Surrogate-model predictions

When Bi2Ru2O7(100) (Fd-3m) on a Cu(110) (Fm-3m) substrate is calculated with ML-estimated r2SCAN+rVV10, the work of separation is 2 J/m².
When TaS3(10-1) (P2_1/m) on a NiSi(001) (Pnma) substrate is calculated with ML-estimated r2SCAN+rVV10, the work of separation is 1.2 J/m².
When YSb(100) (Fm-3m) on a CdSe(110) (F-43m) substrate is calculated with ML-estimated r2SCAN+rVV10 (remark: this method failed a lab check: work of separation), the work of separation is 0.5 J/m².
When Pb(001) on CeO2(111) (fluorite structure) is calculated with ML-estimated r2SCAN+rVV10 (remark: this method failed a lab check: a work of adhesion's change between two substrates), the work of separation is 0.7 J/m².
When LiTl(110) (Pm-3m) on a Si2N2O(110) (Cmc2_1) substrate is calculated with ML-estimated r2SCAN+rVV10 (remark: this method failed a lab check: work of separation), the work of separation is 1.9 J/m².
When Fdd2 Y3Ge5(010) on I41/a BaMoO4(101) is calculated with ML-estimated r2SCAN+rVV10 (remark: this method failed a lab check: work of separation), the work of separation is 1 J/m².
We ran ML-estimated r2SCAN+rVV10 on Ti2InN(0001) (P6_3/mmc) on a TaB2(10-11) (P6/mmm) substrate and found that its work of separation is 4.8 J/m².
When R-3m PtCoO2(11-20) on I4/mmm Na2HgO2(001) is calculated with ML-estimated r2SCAN+rVV10 (remark: this method failed a lab check: work of separation), the work of separation is 0.9 J/m².
When Ta3Al2C(100) (P4_132) on a Cs2SnCl6(100) (Fm-3m) substrate is calculated with ML-estimated r2SCAN+rVV10 (remark: this method failed a lab check: work of separation), the work of separation is 0.7 J/m².
We ran ML-estimated r2SCAN+rVV10 on LaRu2(100) (Fd-3m) on a LiPd(10-10) (P-6m2) substrate and found that its work of separation is 3.1 J/m².
When Im-3m K(111) on R-3m KLaO2(0001) is calculated with ML-estimated r2SCAN+rVV10 (remark: this method failed a lab check: work of separation), the work of separation is 0.4 J/m².
We ran ML-estimated r2SCAN+rVV10 on I4/mmm ZrH2(101) on I4/mcm V5Si3(101) and found that its work of separation is 2.8 J/m².
We ran ML-estimated r2SCAN+rVV10 on Cmcm ScGe(001) on R-3c Ni3C(10-14) and found that its work of separation is 3.7 J/m².
When ZrW2(110) (Fd-3m) on a Pd3B(001) (Pnma) substrate is calculated with ML-estimated r2SCAN+rVV10, the work of separation is 4.7 J/m².
When Ni3P(110) (I-4) on a TiAlN2(110) (P4/mmm) [rock salt (100)] substrate is calculated with ML-estimated r2SCAN+rVV10, the work of separation is 2.3 J/m².
We ran ML-estimated r2SCAN+rVV10 on NbP(101) (I4_1md) on a BaPd(111) (Cmcm) substrate and found that its work of separation is 2.5 J/m².
We ran ML-estimated r2SCAN+rVV10 on ThRh3(110) (Pm-3m) on a Co2MnGa(110) (Fm-3m) substrate and found that its work of separation is 4.5 J/m².
When Pmn21 Cu2CdSiSe4(010) on P-3m1 ZrSe2(0001) is calculated with ML-estimated r2SCAN+rVV10, the work of separation is 0.3 J/m².
When P21/c Ca3WO6(010) on F-43m GaP(110) is calculated with ML-estimated r2SCAN+rVV10, the work of separation is 1.4 J/m².
When Ta2B(211) (I4/mcm) on an Al(110) (Fm-3m) substrate is calculated with ML-estimated r2SCAN+rVV10, the work of separation is 3.5 J/m².
When C(0001) (P6_3/mmc) on a KCl(100) (Fm-3m) substrate is calculated with ML-estimated r2SCAN+rVV10 (remark: this method failed a lab check: work of separation), the work of separation is 0.3 J/m².
When Sr2Nb5O9(001) (P4/mmm) on a V8N(100) (P4_2/mnm) substrate is calculated with ML-estimated r2SCAN+rVV10, the work of separation is 2.7 J/m².
We ran ML-estimated r2SCAN+rVV10 on Ti5Se4(110) (I4/m) on a NaScO2(10-14) (R-3m) substrate (remark: this method failed a lab check: work of separation) and found that its work of separation is 0.6 J/m².
We ran ML-estimated r2SCAN+rVV10 on TaN(10-11) (P-62m) on a Rh2O3(100) (Pbcn) substrate (remark: this method failed a lab check: work of separation) and found that its work of separation is 3.7 J/m².